Estimated by a model fitted to DFT

formula, symmetry, case, theory, remark, result
HfO2, Pca21, La-on-Hf substitution in the first coordination shell of substitutional Be on the Hf site, ML-predicted HSE06, shallow levels aren't counted, location of ε(-1/-3) above the valence band edge 1.97 eV
β-Si3N4, P63/m, barium replacing a silicon atom next to substitutional lutetium on the silicon sublattice, ML-estimated HSE06, shallow levels aren't counted, (0/-1) level measured from the valence band maximum 1.21 eV
Si2N2O, Cmc21, Cl on O's site next to Ga on O's site, estimated HSE06, -, binding energy (positive if they attract) (Cl_O(+1) + Ga_O(+1) → Cl_O–Ga_O(+2)) -0.06 eV
zinc-blende CdTe, -, I on Te's site next to P on Cd's site, surrogate HSE06, -, binding energy (attraction positive) for I_Te(+1) + P_Cd(+1) → I_Te–P_Cd(+2) 0.04 eV
4H-SiC, P63mc, Al_Si-Sn_C pair, estimated HSE06, -, energy released by the reaction Al_Si(0) + Sn_C(+2) → Al_Si–Sn_C(+2) 1.4 eV
2H-MoS2, P63/mmc, Be_Mo-Li_i pair, ML-estimated HSE06, -, association energy for Be_Mo(-2) + Li_i(+1) → Be_Mo–Li_i(-1) 1.26 eV
c-In2O3, -, Te on O's site next to interstitial Co, ML-predicted HSE06, shallow levels aren't counted, +8/+5 transition level relative to the CBM (downward) 2.44 eV
hexagonal La2O3, -, empty O lattice site in the first coordination shell of Mn occupying one La site, ML-predicted HSE06, shallow levels aren't counted, transition level above valence band (-2/-3) 4.92 eV